crystal & space group & theory & predicted band gap [eV] \\
\hline
GdNi$_{2}$AlO$_{6}$ & Pbcm & ML-r²SCAN+U+rVV10 & 0.4 \\
Y3AgGeSbTe2Se & P-1 & ML-r²SCAN+rVV10 & 0.0 \\
MnC₆O₆Br₂H₆S₂F₆ & P-1, No. 2 & ML-r²SCAN+U+rVV10 & 3.9 \\
Mg$_{3}$CuAu$_{2}$ & P4/mmm & ML-DFT-r2SCAN & 0.0 \\